Estimates, from a fitted model

For each compound: ML-estimated electron affinity χ [eV]; ML-estimated θ_D [kelvin]; ML-estimated microhardness [GPa]
Be3Bi2TeO5 is 3.14 294 4.62
N0.7S0.3 is 3.35 207 1.14
N2TeSeOCl2 is 4.01 162 1.18
La2Hg2Se5 is 3.96 181 1.71
SnH8C2Br3N3 is 3.28 192 0.87